Estimates, from a fitted model

For each compound: ML-estimated forbidden gap [eV]; ML-estimated mean atomic volume [Å³]; ML-estimated modulus of compression [GPa]; ML-estimated formation enthalpy [eV/atom]
Nd(CuS)3 1.7 18.01 76 -1.1
ZnWSeO4 [Imma, orthorhombic] 3.0 14.95 57 -1.7
Sr0.8Eu0.2Se 2.5 30.4 48.5 -2.3
CrAg(SbS3)2 1.1 21.5 37.5 -0.40
RbSiInSe4 2.6 30.4 19.7 -0.9
O0.6Se0.4 3.8 15.99 26.2 -0.78
AlP0.9As0.1 2.3 20.6 87 -0.80
Cs2LiCeCl6 3.9 30.7 21.4 -2.5
Al0.94Mn0.06N 5.0 10.59 207 -1.6
Bi3O4F 2.9 16.51 51 -1.5
Sr3S2O8 7.0 13.61 69 -2.7
Sm2NiAsO6 3.1 11.64 163 -2.7
CsNdSiS4 3.7 27.3 24.9 -1.7
NaSc0.75Mn0.25Se2O6 3.8 14.23 46.3 -1.8
MgTi2N4 1.5 10.90 180 -1.3
HgNb2Sb2Te11 0.44 30.1 34.4 -0.26
Cs2HgSiTe4 1.5 39.7 14.3 -0.68
Cs2Hg2.91Zn0.09Se4 2.0 32.1 21.8 -0.72
PbSe0.2S0.8 [Fm-3m] 0.34 26.7 53 -0.50
Fe0.17Hf0.6Zr0.4Se2 0.49 23.7 45.2 -1.4
Sr0.2Ba0.8ZrS3 1.8 24.4 72 -2.1
Hg0.95Zn0.05O 2.2 15.95 51 -0.52
CoBa2Ge2Se7 1.8 28.4 34.2 -1.1
BaY2Ti0.01Ni0.99O5 2.3 13.61 132 -3.1
Na4Ag9(SbS3)4 2.0 22.4 29.6 -0.43
KSnBr3 2.7 34.0 15.7 -1.3
La2FeAgS5 1.0 22.0 69 -1.6
SrTl2GeSe4 1.6 28.4 27.0 -0.9
NaTaTe2O7 3.9 14.59 46.8 -1.9
Ho4S3O4 2.7 16.62 110 -3.2
Rb2Y4Cu4S9 2.1 21.8 56 -1.6
VPBr0.5Cl0.5O6 2.5 15.36 27.9 -1.8